Estimates from a network trained on simulations for real and hypothetical materials:

When Ca$_{16}$Y$_7$NiW$_{16}$ [Pmm2, No. 25] is calculated with ML-r²SCAN, the interconnect figure of merit ρλ is 35.3 ×10⁻¹⁶ Ω m².

When Hf3ZrCo8 [R3m] is calculated with ML-r²SCAN, the interconnect figure of merit ρλ is 19.2 ×10⁻¹⁶ Ω m².

We ran ML-r²SCAN on Sr$_2$Al$_2$Ge$_2$O [I4/mmm, No. 139] and found that its interconnect figure of merit ρλ is 176 ×10⁻¹⁶ Ω m².

When AlTi$_5$ [I$\bar{4}$2m, No. 121] is calculated with ML-r²SCAN, the interconnect figure of merit ρλ is 27.3 ×10⁻¹⁶ Ω m².

We ran ML-r²SCAN on CaNi$_4$Si$_2$ [I4/mcm, No. 140] and found that its interconnect figure of merit ρλ is 13.5 ×10⁻¹⁶ Ω m².

When Ni$_3$S$_4$ [P$\bar{3}$m1, No. 164] is calculated with ML-r²SCAN, the interconnect figure of merit ρλ is 25.5 ×10⁻¹⁶ Ω m².

When Mg$_4$Zr$_4$Si$_2$Ag$_5$C$_{12}$ [P$\bar{3}$m1, No. 164] is calculated with ML-r²SCAN, the interconnect figure of merit ρλ is 28.9 ×10⁻¹⁶ Ω m².

When Sr$_4$BP$_4$ [P4$_2$/nmc, No. 137] is calculated with ML-r2SCAN+rVV10, the interconnect figure of merit ρλ is 42.3 ×10⁻¹⁶ Ω m².

We ran ML-r²SCAN on V4Mn5Ni [P4/mmm] and found that its interconnect figure of merit ρλ is 15.2 ×10⁻¹⁶ Ω m².

When TiNb$_2$Rh$_3$ [Cmmm, No. 65] is calculated with ML-r²SCAN, the interconnect figure of merit ρλ is 10.3 ×10⁻¹⁶ Ω m².

When Mg$_2$RuGa$_6$ [P$\bar{3}$m1, No. 164] is calculated with ML-r²SCAN, the interconnect figure of merit ρλ is 18.1 ×10⁻¹⁶ Ω m².

When BaCu$_{11}$Al [C2/m, No. 12] is calculated with ML-r²SCAN, the interconnect figure of merit ρλ is 15.3 ×10⁻¹⁶ Ω m².

When Ca2AlSi2 [Immm] is calculated with ML-r²SCAN, the interconnect figure of merit ρλ is 19.6 ×10⁻¹⁶ Ω m².

When AuSbSe [Pmn2$_1$, No. 31] is calculated with ML-r2SCAN+rVV10, the interconnect figure of merit ρλ is 37.2 ×10⁻¹⁶ Ω m².

When W$_2$MnSi [Fm$\bar{3}$m, No. 225] is calculated with ML-r²SCAN, the interconnect figure of merit ρλ is 14.1 ×10⁻¹⁶ Ω m².

We ran ML-r²SCAN on YNiIn [P$\bar{6}$2m, No. 189] and found that its interconnect figure of merit ρλ is 13.5 ×10⁻¹⁶ Ω m².

We ran ML-r²SCAN on Hf2SnSe [Cmcm] and found that its interconnect figure of merit ρλ is 24.5 ×10⁻¹⁶ Ω m².

We ran ML-r²SCAN on Zr2TiAg2 [P2/m] and found that its interconnect figure of merit ρλ is 21.9 ×10⁻¹⁶ Ω m².

When BaSrInGa [Amm2, No. 38] is calculated with ML-r²SCAN, the interconnect figure of merit ρλ is 28.9 ×10⁻¹⁶ Ω m².

We ran ML-r2SCAN+rVV10 on Pt$_2$PSe$_2$ [P6$_3$/mmc, No. 194] and found that its interconnect figure of merit ρλ is 17.8 ×10⁻¹⁶ Ω m².

We ran ML-r²SCAN on FeCr$_2$Ir$_9$ [R3m, No. 160] and found that its interconnect figure of merit ρλ is 9.7 ×10⁻¹⁶ Ω m².

When Nb$_4$InHf$_3$ [Pmm2, No. 25] is calculated with ML-r²SCAN, the interconnect figure of merit ρλ is 14.7 ×10⁻¹⁶ Ω m².

We ran ML-r²SCAN on Yb$_9$Zr$_9$Ti$_2$Cd$_4$ [P4/mmm, No. 123] and found that its interconnect figure of merit ρλ is 27.7 ×10⁻¹⁶ Ω m².

When CaLu$_5$Fe$_{30}$Ge$_8$ [P4/mbm, No. 127] is calculated with ML-r²SCAN, the interconnect figure of merit ρλ is 22.0 ×10⁻¹⁶ Ω m².